Estimates for ideal, clean interfaces

At the surrogate r2SCAN+rVV10 level, tetragonal CuAu(001)/rhombohedral Y6WO12(11-20) (remark: this method failed a lab check: work of separation) shows a work of interfacial separation of 1.42 J m⁻².
According to surrogate r2SCAN+rVV10, Immm RbO(001) on Fd-3m MgAl2O4(110) has a work of interfacial separation of 0.3 J m⁻².